Source of all values: a machine-learned model estimating the named method's output, not calculations or measurements. Some random noise has been added.

At the ML-HSE06 level, the interstitial trapping energy (energy before capture minus energy after, neutral charge states throughout) for the defect in diamond cubic silicon (Fd-3m) made by adding an interstitial nickel atom to the vacancy-centred N4V cluster is about 0.8 eV.
At the ML-HSE06 level, the binding energy for neutral pair from neutral constituents (energy cost of separating the pair) for a platinum dopant on a silicon site next to palladium in an interstitial position (Pt_Si–Pd_i) in zinc-blende GeSi (F-43m, ordered mixed crystal) is 1.4 eV.
For a single B3PV defect in elemental silicon-I, we find the ML-HSE06 total binding energy (neutral cluster relative to all its separate neutral parts, positive if bound) to be 4.0 eV.
The ML-HSE06 functional places the incremental binding energy (separate cluster and interstitial minus the combined complex, all neutral) for the defect in α-Ge made by adding lithium at an interstitial site to a cluster of one Te substituted next to a vacancy at 1.7 eV.
For the vacancy-dopant cluster Bi2Be2V in Si (remark: all defects neutral), ML-HSE06 gives the total cluster binding energy as about 7.45 eV.
We consider a complex of a substitutional Ni impurity at the Ge site and a substitutional Au impurity at the Ge site in zinc-blende Si0.5Ge0.5 (F-43m, an ordered alloy), for which the ML-HSE06 pairing energy (neutral defects, positive = bound) is 0.00 eV.
For reference, the ML-HSE06 complex binding energy (energy released on pairing) for neutral defects for zinc at the silicon position paired with a platinum interstitial in zincblende Si0.5Ge0.5 (an ordered alloy) is 2.1 eV.
Density functional theory with ML-HSE06 puts the Eb (neutral pair from neutral constituents, energy cost of separating the pair) for the N(i)–Na(Ge) pair in zinc-blende Si0.5Ge0.5 (F-43m, No. 216, modeled as an ordered alloy) at about 2.7 eV.
As for Ge-site Sc next to Si-site Sc in zincblende Si₀.₅Ge₀.₅ (an ordered alloy), the binding energy (positive if they attract) (between neutral defects) with ML-HSE06 comes out at 2.1 eV.
The table lists the ML-HSE06 association energy (isolated defects minus complex) for neutral defects for the cobalt-magnesium pair (Co_Si–Mg_Si) in diamond cubic elemental silicon (Fd-3m) as 1.2 eV.
For reference, the ML-HSE06 binding energy (positive if they attract) (between neutral defects) for the magnesium–sulfur complex (MgSi–SGe) in zinc-blende SiGe (#216, alloy with ordered site occupancy) is 3.0 eV.
With ML-HSE06, the complex binding energy for neutral pair from neutral constituents (energy cost of separating the pair) for a Ca–Zr defect pair (Ca_Ge–Zr_i) in zincblende Si0.5Ge0.5 (chemically ordered alloy) is 2.7 eV.
Checked the ML-HSE06 interstitial binding energy (relative to the existing neutral cluster and a distant neutral interstitial, positive if bound) for the defect in diamond-cubic Ge (Fd-3m) made by adding a single oxygen interstitial to a vacancy whose nearest neighbours include one B and got 2.52 eV.
We report the ML-HSE06 Eb (energy released on pairing) for neutral pair from neutral constituents for the Hfᵢ–Hf_Si pair in diamond cubic Si as 1.2 eV.
